Learned estimates of DFT results (not simulated directly).

[ML-r2SCAN+rVV10] RbNa2AsS7 [P21]: effective hole mass = 4.3 m₀
[ML-DFT (r2SCAN)] K2BrHS2O6 [C2/c]: effective hole mass = 11.3 m₀
[ML-r2SCAN+U] Co2CuGe3O9 [Cm]: effective hole mass = 8.2 m₀
[ML-r2SCAN+U] Ra6Mn2Bi4Ru2O21 [P1]: effective hole mass = 3.4 m₀
[ML-r2SCAN+rVV10] Na2MnI2Cl2 [C2/m]: effective hole mass = 1.83 m₀
[ML-HSE06 with spin-orbit coupling where it matters, averaged at 300 K, over all directions] Ca3Hf9AlN15 [R-3]: average hole effective mass (HSE06) = 0.87 m₀
[ML-DFT (r2SCAN)] Cu5YS4 [Immm]: effective hole mass = 0.64 m₀
[ML-r2SCAN+rVV10] CuIn3As2Te2 [P-4m2]: effective hole mass = 0.50 m₀
[ML-r2SCAN+rVV10] C6H14S2P2O2Zn [P-1]: effective hole mass = 6.7 m₀
[ML-DFT (r2SCAN)] ErBi2O4Br [P4/mmm]: effective hole mass = 0.96 m₀
[ML-r2SCAN+rVV10] C19H14F3N3 [P-1]: effective hole mass = 9.7 m₀
[ML-DFT (r2SCAN)] CsIrCdH6 [P3m1]: effective hole mass = 3.4 m₀
[ML-r2SCAN+rVV10] CaGa2SnAs4 [Pnma]: effective hole mass = 0.41 m₀
[ML-DFT (r2SCAN)] Ti2Zn4Ag6O11 [R-3]: effective hole mass = 2.24 m₀
[ML-r2SCAN+U] LuTi3CuS3O15 [P4mm]: effective hole mass = 14.5 m₀
[ML-r2SCAN+rVV10] AgGaI3Cl [P1]: effective hole mass = 1.76 m₀
[ML-r2SCAN+rVV10] KNa2Al9Cd3Sb16 [Pmn21]: effective hole mass = 0.55 m₀
[ML-r2SCAN+rVV10] Tl3AcY2Te6 [C2/m]: effective hole mass = 0.242 m₀
[ML-DFT (r2SCAN)] CsNaHfSe3 [Cmcm]: effective hole mass = 0.74 m₀
[ML-r2SCAN+rVV10] NaTlTcCl6 [P-31c]: effective hole mass = 2.32 m₀
[ML-r2SCAN+rVV10] K2LiBi [Cmcm]: effective hole mass = 2.34 m₀
[ML-r2SCAN+U] Sm2Tm2Te3O3 [I213]: effective hole mass = 0.55 m₀
[ML-r2SCAN+U] (NH4)2LiFeF6 [P1]: effective hole mass = 12.8 m₀
[ML-DFT (r2SCAN)] Ga2Si2O7 [P-1]: effective hole mass = 7.1 m₀
[ML-r2SCAN+U] Sc2Mo2S7 [I41/a]: effective hole mass = 1.63 m₀
[ML-r2SCAN+rVV10] TlScI3 [Cmcm]: effective hole mass = 2.63 m₀
[ML-r2SCAN+rVV10] KAgHfCl6 [R-3]: effective hole mass = 10.4 m₀
[ML-r2SCAN+rVV10] N8H6Br2O2 [P-1]: effective hole mass = 4.4 m₀
[ML-r2SCAN+rVV10] RbLiLa2Se4 [Cmcm]: effective hole mass = 1.67 m₀
[ML-DFT (r2SCAN)] Sr2NbN3 [Cmcm]: effective hole mass = 0.96 m₀
[ML-r2SCAN+rVV10, averaged at 300 K] N-YAM (Y4Si2O7N2): avg. mh* = 4.4 m₀
[ML-DFT (r2SCAN)] Cs2Ta4Se11 [Imma]: effective hole mass = 1.52 m₀